Neural-network predictions for known or invented materials.

[ML-r²SCAN with hybrid band edges] Nb0.9La0.1O2.4/4H-SiC heterojunction (remark: a learned potential made the glass; this method failed a lab check): CBO (barrier for electrons) = -0.16 eV
[ML-r²SCAN with hybrid band edges] HfxZr1−xO2 (x = 0.8)/1L-MoS2 heterojunction (remark: a learned potential made the glass; this method failed a lab check): CBO (barrier for electrons) = 2.22 eV
[ML-r²SCAN with hybrid band edges] Si0.6Be0.4O1.6/4H-SiC heterojunction (remark: a learned potential made the glass; this method failed a lab check): CBO (barrier for electrons) = 2.68 eV
[ML-r²SCAN with hybrid band edges] La2Sr2O5/GaN heterojunction (remark: a learned potential made the glass; this method failed a lab check): CBO (barrier for electrons) = 1.35 eV